Approximate values from a learned model for real and hypothetical materials.

ML-r²SCAN+rVV10 shifted to the HSE06 gap predicts that trigonal SnHoTlCl6 (space group P312) has a static refractive index n(0) of 1.89.

ML-r²SCAN+rVV10 shifted to the HSE06 gap predicts that orthorhombic GaNaK2As2 (space group Ibam) has a static refractive index n(0) of 2.65.

ML-r²SCAN shifted to the HSE06 gap predicts that trigonal NbTiBiO6 (space group P-31c) has a static refractive index n(0) of 2.38.

ML-r²SCAN+rVV10 shifted to the HSE06 gap predicts that orthorhombic Sc2Se2BrCl (space group Pmm2) has a static refractive index n(0) of 2.38.